Estimates, from a fitted model

Columns: ML-estimated C_12 [GPa]; ML-estimated Debye temperature [K]
Au₀.₂₁Rh₀.₇₉ [Fm-3m, No. 225] is 185 368
BaF₄Sr is 38.6 314
NbPd is 146 338
Gd₂FeNi₄Si₂ is 87 333
CsBaF₃ is 23.2 220
Nb0.46Mo0.54 [Im-3m] is 146 373
Mn2.43Fe0.47Ca0.108Ba0.012Al1.98Si3O12 is 110 724
Si₀.₇₂B₀.₀₈Ge₆.₃₂W₀.₈₈ [Pm-3m, No. 221] is 58 328
LaCoSn [P-62m] is 33.2 251
HoNi₂B₂Ru is 134 462
LaAl₂N₃ is 114 571
Cr₂GeO₄ is 80 496
CdBr1.2Cl0.8 is 21.4 160
Ti(SO₄)₂ is 41.4 448
Fe₀.₇₉Mo₀.₂₁ [Im-3m, No. 229] is 122 428
Y₂Ge [I4/mcm, No. 140] is 42.5 315